{"formula": "monoclinic AgZn2F6", "sg": "C2/m, monoclinic", "xc": "ML-r²SCAN+U", "estimated E_gap [eV]": 0.81}
{"formula": "monoclinic CsRb2SeF", "sg": "P21/m, monoclinic", "xc": "ML-r²SCAN+rVV10", "me* [m0]": 0.35}